a-Hf20.1Al11.3Ti8.8O29.9N29.9 by ML-r²SCAN with HSE06's shift (remark: a learned potential made the glass; this method failed a lab check) -> estimated optical band gap (Tauc) 3.18 eV
tungsten (Pm-3n), dilute-limit Ru incorporation by ML-r²SCAN -> dissolution energy from the elemental solute 0.11 eV
Mg3Zn3Ga8Au4 (I-42m) by ML-r²SCAN -> free-carrier plasma frequency 4.93 eV
Ir2MnAl (110) surface (Fm-3m) by ML-BEEF-vdW, on RPBE's structures -> energy of adsorption Ead of hydrogen at the BEEF-vdW level -0.63 eV
Rb2ThP2 (0001) surface (P-3m1) by ML-r²SCAN -> IP 1.35 eV
Na(110)/AlF3(11−20) (rhombohedral trifluoride structure) interface by ML-r²SCAN+rVV10 (remark: this method failed a lab check) -> interface separation energy 0.48 J m⁻²
Mg(0001)–single-layer SnS interface by ML-r²SCAN+rVV10 -> work of adhesion W_adh for rigid separation 0.54 J m⁻²
a-Ti23.8Nb5.3Bi4O66.9 by ML-r²SCAN+rVV10 (remark: a learned potential made the glass) -> ρ 4.80 g cm⁻³